| Compound | Method | Remark | Work of interfacial separation [J m-2] |
|---|---|---|---|
| Pm-3n Nb3Pt(100) on P-3m1 Y2O2Te(0001) | ML-r2SCAN+rVV10 | this method failed a lab check | 2.10 |
| P42/mnm CrO2(100) on Fm-3m Cs2GeF6(110) | ML-r2SCAN+rVV10 | this method failed a lab check | 0.34 |
| V₂AlC (0001) covered by Cs (110) | ML-r2SCAN+rVV10 | this method failed a lab check | 1.01 |
| FePt (101) covered by TiTe₂ (0001) | ML-r2SCAN+rVV10 | this method failed a lab check | 1.29 |
| MgBr₂ (0001) covered by cubic C (100) | ML-r2SCAN+rVV10 | this method failed a lab check | 0.25 |
| Fm-3m Ag(111) on Fm-3m ThP(100) | ML-r2SCAN+rVV10 | this method failed a lab check | 1.56 |
| I-42d CuBS2(110) on I-42d AgGaS2(101) | ML-r2SCAN+rVV10 | this method failed a lab check | 0.45 |
| F-43m CdS(111)A on Pmn21 Ag3PSe4(010) | ML-r2SCAN+rVV10 | this method failed a lab check | 0.54 |
| TiPtSn (100) covered by BaAgP (0001) | ML-r2SCAN+rVV10 | this method failed a lab check | 1.23 |
| trigonal SiO₂ (01-11) covered by hexagonal La (0001) | ML-r2SCAN+rVV10 | this method failed a lab check | 2.43 |
| Cu₂ZnSnS₄ (001) covered by GaP (110) | ML-r2SCAN+rVV10 | this method failed a lab check | 0.95 |
| AlSb (110) covered by Li₂PdO₂ (001) | ML-r2SCAN+rVV10 | this method failed a lab check | 0.67 |